Estimated by a model fitted to DFT

With ML-HSE06, we obtain for a nearest-neighbor pair of a Si_Hf substitution and iron in place of one hafnium atom in monoclinic HfO2 [P21/c] a binding energy associated with Fe_Hf(+1) + Si_Hf(+1) → Fe_Hf–Si_Hf(+2) of 0.17 eV.
Calculations on a nearest-neighbor pair of Sc replacing an Al atom and an Ag_Al substitution in rhombohedral LaAlO3 with ML-HSE06 yield a binding energy of the neutral pair of 0.14 eV.
With ML-estimated HSE06, we obtain for a complex of the V_Ga defect and an extra Be atom between lattice sites at nearest-neighbour separation in wurtzite GaN a stabilization energy of the pair in v_Ga(-2) + Be_i(+2) → v_Ga–Be_i(0) of 4.72 eV.
With ML-estimated HSE06, we obtain for a single H interstitial as a nearest neighbour of La occupying one Mg site in MgO [Fm-3m] a binding energy of the neutral pair of 3.29 eV.
Calculations on Sb substituting for Si next to an extra, interstitial Mn atom in c-Si with estimated HSE06 yield a complex binding energy, Sb_Si(+1) + Mn_i(0) + e⁻ → Sb_Si–Mn_i(0) of 0.2 eV.
With ML-HSE06, we obtain for a complex of C replacing an O atom and Sc in place of one Al atom in α-Al2O3 a binding energy (positive if they attract) (C_O(+6) + Sc_Al(0) → C_O–Sc_Al(+6)) of 0.29 eV.
With surrogate HSE06, we obtain for La on the Hf site paired with a Zn_Hf substitution in HfZrO4 [Pc] (an ordered alloy) a E_B (neutral) of 1.17 eV.
With estimated HSE06, we obtain for C on N's site next to Li on B's site in cubic BN a binding energy with the Fermi level at the conduction band's bottom of -2.62 eV.
Calculations on one Ag atom in place of a host Ti atom in the first coordination shell of one C atom in place of a host O atom in tetragonal SrTiO3 with surrogate HSE06 yield a binding energy (positive if they attract) (Ag_Ti(-3) + C_O(+6) → Ag_Ti–C_O(+3)) of 1.9 eV.
With surrogate HSE06, we obtain for the I_O-K_Sn complex in litharge-type SnO a Fermi-level-dependent binding energy at the conduction band's bottom of 0.5 eV.
With estimated HSE06, we obtain for the Ga_W-H_i complex in bulk 2H-WSe2 a stabilization energy of the pair in Ga_W(-2) + H_i(+1) → Ga_W–H_i(-1) of 1.09 eV.
Calculations on a complex of an As_N substitution and an extra, interstitial H atom in w-AlN with ML-predicted HSE06 yield a pair binding energy for a Fermi level at the valence band's top of -0.92 eV.
Calculations on Ca on Zr's site next to interstitial Cu in monoclinic ZrO2 with surrogate HSE06 yield a binding energy (attraction positive) for Ca_Zr(-2) + Cu_i(+1) → Ca_Zr–Cu_i(-1) of 0.7 eV.
Calculations on the Te_Ge substitutional defect with the V_Ge defect as its nearest neighbour in diamond-cubic Ge [Fd-3m] with surrogate HSE06 yield a binding energy evaluated at the valence band's top of 1.58 eV.
Calculations on an interstitial Ni atom as a nearest neighbour of Br at a site normally held by O in hexagonal La2O3 with ML-HSE06 yield a binding energy associated with Br_O(-1) + Ni_i(-1) → Br_O–Ni_i(-2) of 0.51 eV.
Calculations on F substituting for S paired with an Y_Mo substitution in molybdenite (MoS2) [P63/mmc] with ML-HSE06 yield a binding energy for all-neutral constituents of 2.14 eV.
Calculations on the Cl_Te-Sr_Cd complex in zinc-blende CdTe with surrogate HSE06 yield a charge-neutral pair binding energy of 0.41 eV.
With surrogate HSE06, we obtain for chromium on the carbon site next to nitrogen substituting for silicon in 4H-SiC a binding energy for Cr_C(0) + N_Si(-1) → Cr_C–N_Si(-1) of 2.55 eV.
With ML-HSE06, we obtain for the Al_In-B_In pair in zinc-blende InP [F-43m] an energy gain upon Al_In(0) + B_In(0) → Al_In–B_In(0) of -0.11 eV.
With estimated HSE06, we obtain for P on O's site next to Zn on Ga's site in β-Ga2O3 a binding energy evaluated at mid-gap of 1.14 eV.
With ML-predicted HSE06, we obtain for Fe on Si's site next to Hf on Si's site in alpha-quartz SiO2 [P3221] a reaction energy gain for Fe_Si(0) + Hf_Si(0) → Fe_Si–Hf_Si(0) of 0.29 eV.
Calculations on In on Be's site next to a vacancy of O in wurtzite BeO [P63mc] with estimated HSE06 yield a binding energy (positive if they attract) (Fermi level at the valence band's top) of -0.77 eV.
Calculations on the 1NN complex of a single Nb atom replacing Y with the Fe interstitial in bixbyite Y2O3 with ML-predicted HSE06 yield a pair binding energy (Nb_Y(+1) + Fe_i(0) → Nb_Y–Fe_i(+1)) of 0.54 eV.
With ML-predicted HSE06, we obtain for Mn on In's site next to P on O's site in bixbyite In2O3 a binding energy when E_F lies at the host's own trapped hole's level of -0.84 eV.
Calculations on Ta substituting for Si paired with a Be interstitial in beta-Si3N4 [P63/m] with surrogate HSE06 yield a binding energy (positive if they attract) (Ta_Si(+1) + Be_i(+2) → Ta_Si–Be_i(+3)) of -0.96 eV.